Rough figures, taken from calculations and perturbed at random

Compound, Space group, Case, Method, Remark, Result
zinc-blende GaP, F-43m, complex of an extra H atom between lattice sites and substitutional Cd on the Ga site at nearest-neighbour separation, approximate HSE06, -, 0/-2 thermodynamic level below the CBM 0.24 eV
beta-Ga2O3, C2/m, single In atom replacing Ga directly beside the Ti_Ga substitutional defect, approximate HSE06, -, binding energy (positive if they attract) (In_Ga(0) + Ti_Ga(+1) → In_Ga–Ti_Ga(+1)) -0.01 eV
diamond-cubic Ge, Fd-3m, P on Ge's site next to a vacancy of Ge, approximate HSE06, -, ε(0/-1) above the valence band maximum -0.08 eV
wurtzite GaN, -, Ca replacing a Ga atom paired with a Zn atom occupying a Ga site, approximate HSE06, the host may rearrange around Ca_Ga–Zn_Ga(+1), binding energy (positive if they attract) (Ca_Ga(+1) + Zn_Ga(0) → Ca_Ga–Zn_Ga(+1)) 1.02 eV
α-Al2O3, -, "interstitial Pt atoms in the +2 charge state, unpaired electrons: 2", approximate HSE06, "If the spin changes on the way, to 0 unpaired electrons, the barrier in r2SCAN could be as low as 1.50 eV; If the spin changes on the way, to 0 unpaired electrons, the barrier in HSE06 could be as low as 1.47 eV", migration energy (in all three dimensions) 2.72 eV
bulk 2H-WSe2, -, Mo on W's site next to a vacancy of W, approximate HSE06, at or just beyond a band edge in HSE06, ε(+1/0) referenced to the valence band edge -0.18 eV
wurtzite AlN, -, C_N-Hf_Al pair, approximate HSE06, -, binding energy (positive if they attract) (C_N(+1) + Hf_Al(+1) + h⁺ → C_N–Hf_Al(+3)) -0.55 eV
4H-SiC, P63mc, N on C's site next to O on C's site, approximate HSE06, -, binding energy for all-neutral constituents 0.34 eV
bixbyite In2O3, -, nearest-neighbor pair of a H_i interstitial and Mo in place of one In atom, approximate HSE06, -, binding energy when E_F lies at the host's own trapped hole's level -0.74 eV
zinc-blende GaAs, -, Be on Ga's site next to Si on As's site, approximate HSE06, -, "binding energy, neutral complex from neutral partners 0.13 eV"
InGaZnO4, P2/m, "Li on Zn's site next to interstitial F, an ordered alloy", approximate HSE06, Li_Zn–F_i can rearrange into a lower defect; F_i can rearrange into a lower defect, binding energy at E_F = mid-gap 0.19 eV
SnO, P4/nmm, "C_O–V_O complex with charge 0, tetragonal", approximate r2SCAN, -, energy barrier for diffusion (excluding formation) (within the (0 0 1) plane) 1.61 eV
HfSiO4, I41/amd, complex of aluminum substituting for silicon and titanium replacing a hafnium atom, approximate HSE06, -, pair binding energy (Al_Si(0) + Ti_Hf(0) → Al_Si–Ti_Hf(0)) -0.02 eV
wurtzite BeO, -, vacancy of Be next to a vacancy of Be, approximate HSE06, v_Be–v_Be can rearrange into a lower defect, transition level above valence band (-1/-2) 2.16 eV
monoclinic HfO2, -, 1NN complex of interstitial N with the Ti-on-Hf substitution, approximate HSE06, a lower state of Ti_Hf–N_i(-4) may be missing; Ti_Hf–N_i can rearrange into a lower defect; N_i(-3) can rearrange into a lower defect; the host may rearrange around N_i(-3); N_i can rearrange into a lower defect, binding energy of the complex formed via Ti_Hf(-1) + N_i(-3) → Ti_Hf–N_i(-4) -0.36 eV
ZrN, Fm-3m, "vacancy-mediated sulfur diffusion, rock-salt, on N's site, paired with a vacancy of N", approximate r2SCAN, -, long-range migration barrier (in all three dimensions) 3.99 eV
Ti, P63/mmc, "Ni hopping via vacancies, hcp, on Ti's site, paired with a vacancy of Ti", approximate r2SCAN, -, migration barrier (within the (0 0 1) plane) 0.96 eV
A-type La2O3, -, complex of Si replacing a La atom and Y on the La site, approximate HSE06, -, binding energy (positive if they attract) (between neutral defects) 0.41 eV
bulk 2H-MoS2, -, C occupying one S site adjacent to a single Cl atom replacing S, approximate HSE06, -, +1/0 thermodynamic level below the CBM 1.62 eV
α-quartz SiO2, -, complex of one Ge atom in place of a host Si atom and a single Li interstitial at nearest-neighbour separation, approximate HSE06, -, complex binding energy with E_F at mid-gap 0.07 eV
wurtzite ZnO, P63mc, Al_Zn-Cl_O complex, approximate HSE06, -, binding energy evaluated at mid-gap -0.85 eV
GeO2, P42/mnm, "interstitial Hf atoms in charge state +2, rutile", approximate r2SCAN, "At the lowest form or the saddle a carrier is only weakly bound, and spreads over much of the supercell", migration barrier (within the (0 0 1) plane) 2.88 eV
rhombohedral perovskite LaAlO3, -, Si atom occupying an Al site paired with an Al vacancy, approximate HSE06, the host may rearrange around Si_Al–v_Al(+2); the host may rearrange around v_Al(+2); a lower state of v_Al(+2) may be missing, binding energy with the Fermi level at the valence band's top -0.13 eV
SiGe, F-43m, "Ca migration by the interstitial mechanism, ordered zinc-blende, charge +2", approximate HSE06, -, migration barrier (in all three dimensions) 1.77 eV
"Hf0.5Zr0.5O2 in hafnia's polar orthorhombic form, with Hf and Zr in alternate (001) planes", -, vacancy on the O sublattice immediately neighbouring substitutional Ta on the Hf site, approximate HSE06, some electrons of Ta_Hf–v_O(-5) may be the host's own; Ta_Hf–v_O(-5) may not be converged; some electrons of Ta_Hf(-3) may be the host's own, charge-conserving binding energy for Ta_Hf(-3) + v_O(-2) → Ta_Hf–v_O(-5) 0.54 eV
zinc-blende InP, -, "Cr on interstitial sites, q = +1, unpaired electrons: 5", approximate r2SCAN, -, activation energy for migration (in all three dimensions) 0.98 eV
BN, -, "interstitial F atoms with charge -1, zinc-blende", approximate r2SCAN, "r2SCAN's barrier changed by -0.42 eV from the smaller supercell to the larger, so it may not be converged in the cell's size", migration energy (in all three dimensions) 1.11 eV
rutile SnO2, -, substitutional nitrogen on the oxygen sublattice next to a vacancy on the oxygen site, approximate HSE06, N_O–v_O(+6) may not be converged; the host may rearrange around N_O–v_O(+6); N_O(+5) can rearrange into a lower defect; N_O(+5) may not be converged; the host may rearrange around N_O(+5), binding energy (Fermi level at the valence band's top) -2.14 eV
monoclinic ZrO2, -, extra F atom between lattice sites directly beside the N-on-O substitution, approximate HSE06, N_O–F_i(+6) can rearrange into a lower defect; the host may rearrange around N_O–F_i(+6); N_O–F_i(+6) may not be converged; N_O–F_i can rearrange into a lower defect; F_i(+1) can rearrange into a lower defect; F_i can rearrange into a lower defect, binding energy (positive if they attract) (N_O(+5) + F_i(+1) → N_O–F_i(+6)) 1.67 eV
InGaAs2, -, "Cl interstitial in the -1 charge state, ordered zinc-blende", approximate r2SCAN, "The lowest form's or the saddle's largest moves, in the smaller cell and then in HSE06, add up to over 0.8 Å, so HSE06's value is less sure", kinetic barrier to long-range diffusion (within the (0 0 1) plane) 0.25 eV
bulk 2H-WS2, -, V_S vacancy next to a vacant tungsten site, approximate HSE06, a lower state of v_S–v_W(-1) may be missing, binding energy (positive if they attract) (v_S(0) + v_W(-1) → v_S–v_W(-1)) 2.17 eV
BAs, -, "0 state of Ni atom at an interstitial site, zinc-blende", approximate r2SCAN, -, long-range migration barrier (in all three dimensions) 1.2 eV